A fitted model's guesses for known or invented materials (not first-principles results)

## Mn1 O6 Sb2 Zn1 (R3, no. 146)
ML-HSE06 hybrid DFT results
estimated band gap: 2.7 eV

## MgCo3ScO8 (C2/m)
ML-HSE06 hybrid DFT results
estimated band gap: 2.6 eV